Estimated by a model fitted to DFT

1. 4H-silicon carbide, Cu hopping between interstitial positions, charge state +2: ML-estimated r2SCAN migration barrier 1.77 eV
2. magnesia, pair made of a Hf dopant on a Mg site and a C dopant on an O site: surrogate HSE06 binding energy for (C<sub>O</sub>-Hf<sub>Mg</sub>)′ from C<sub>O</sub>′′ + Hf<sub>Mg</sub><sup>•</sup> (positive means attraction) 1.93 eV